InAlP (In content 81.25%)/AlGaAs (Al content 50%) (substrate: AlAs0.6875Sb0.3125(001)) | ML-HSE06+SOC (remark: this method failed a lab check) | band offset VBM(In0.8125Al0.1875P) − VBM(Al0.5Ga0.5As): -0.4 eV
bismuth sulfide(201) slab (Pnma), from the bulk band edges | ML-r2SCAN+rVV10 | valence band maximum below the vacuum level: 5.9 eV
F-43m AgI(100) on P-3m1 Mg3Sb2(0001) | ML-r2SCAN+rVV10 with HSE06 band edges | band offset VBM(AgI) − VBM(Mg3Sb2): -1.4 eV
tungsten diboride on silicon (111), with segregated N | ML-r²SCAN | specific interface energy γi: 1.1 J/m2
CaTiGe6Pt2Au2 (P-4m2) | ML-r²SCAN | incompressibility: 109 GPa
ordered Sc0.25Al0.75N (Cm), hydrogen interstitial (H_i) | an ML model of the study of a defect (r2SCAN, against HSE06's band edges, with one trapped carrier's self-interaction removed) (remark: further charges may be stable) | defect formation energy for a midgap Fermi level, minimized over the allowed atomic chemical potentials: 1.4 eV
C8Cl18P2SiS2 (Pc) | ML-r2SCAN+rVV10 | effective mass of a hole (m*h): 12 m_0
barium hexafluorotitanate (R-3m), aluminum atom occupying a titanium lattice site (Al_Ti) | ML-HSE06 (remark: further charges may be stable) | (0/+) thermodynamic transition level above the valence band edge: 0.9 eV
vanadium diselenide/single-layer molybdenum diselenide contact | ML-r2SCAN+rVV10 | ideal work of separation (unrelaxed): 0.3 J/m2
AgZn2AlPoS3 (Pmn21) | ML-HSE06 | estimated energy band gap: 1.8 eV
MgHfN2 (I41/amd), cerium atom occupying a magnesium lattice site (Ce_Mg) | ML-HSE06 (remark: further charges may be stable) | (0/+) thermodynamic transition level above the valence band edge: 1.8 eV
TiTaGaCo3Ge2Bi (Cm) | ML-HSE06 | estimated energy band gap: 1.2 eV